{"formula": "Rh(001) deposited on rhombohedral MoB2-type MoB2(10−14)", "xc": "ML-r2SCAN+rVV10", "remark": "this method failed a lab check", "work of separation [J m⁻²]": 4.72}
{"formula": "AcHf2Sn2Ge2Pd6", "sg": "P-1", "case": "(010) surface", "xc": "ML-DFT-r2SCAN", "work function Φ [eV]": 4.05}
{"formula": "solid solution of carbon in platinum at a temperature of 900 K", "xc": "ML-DFT-r2SCAN", "grain-boundary segregation free energy ΔG_seg [eV]": -0.31}
{"formula": "Y6Hf3Bi4Te8O37", "sg": "#2", "xc": "ML-DFT-HSE06", "estimated electronic band gap [eV]": 3.80}